Approximate values: calculated results with some random noise added.

With the approximate r2SCAN functional, the unrelaxed work of separation for crystalline NbOs deposited on a-HfO$_2$, interfacial oxygen 2 nm⁻² (remark: a learned potential made the glass) works out to about 3.36 J/m^2.
For reference, the approximate r2SCAN unrelaxed work of separation for W$_3$Ga deposited on a-Al$_2$O$_3$ (remark: a learned potential made the glass) is about 1.4 J/m^2.
For the graphite/monolayer SnS$_2$ junction, approximate r2SCAN+rVV10 gives the unrelaxed work of separation W$_{sep}$ as 0.2 J/m^2.
We consider the Sb(01-12)/monolayer arsenene junction, for which the approximate r2SCAN+rVV10 unrelaxed work of separation W$_{sep}$ is 0.2 J/m^2.
We report the approximate r2SCAN+rVV10 unrelaxed work of separation W$_{sep}$ for the W(100)/monolayer WSi$_2$N$_4$ junction as about 0.6 J/m^2.
